Machine-learning estimates:

Crystal & Space group & Case & Theory & Ionization energy [eV] \\
\hline
Ba3ZrO5 (31-1) & C2/m & - & ML-r²SCAN & 3.57 \\
MgAlPOF6 & Pnma & (101) surface & ML-r²SCAN & 6.93 \\
CaThTa2O8 (100) & C2 & - & ML-r²SCAN & 6.33 \\
CdTa2O6 (010) & Pbcn & - & ML-r²SCAN+rVV10 & 7.79 \\
MnNa2I4 (110) & I-42m & - & ML-r²SCAN+U+rVV10 & 6.59 \\
SrLiAlGa5N7 (011) & Pm & - & ML-r²SCAN & 4.19 \\
Ba6La2In4O15 (100) & Cc & - & ML-r²SCAN & 4.34 \\
Li5SbTe (10-10) & P63/mmc & - & ML-r²SCAN & 3.44 \\
NaBaAs (110) & F-43m & - & ML-r²SCAN & 3.12 \\
Ba4SrCu2O6(CO3) & Amm2 & (010) facet & ML-r²SCAN+U+rVV10 & 2.76 \\
Rb3CuTe2 (11-20) & R-3c & - & ML-r²SCAN+rVV10 & 3.03 \\
SrLa2Te4 (111) & P2/m & - & ML-r²SCAN+rVV10 & 5.08 \\
La2HfO5 & P21/c & (21-1) surface & ML-r²SCAN & 5.79 \\
BaGeN2 (001) & Cmce & - & ML-r²SCAN & 3.83 \\
CaBePF (001) & P4/nmm & - & ML-r²SCAN & 3.44 \\
CaMgZr3O8 (01-15) & R3 & - & ML-r²SCAN & 6.38 \\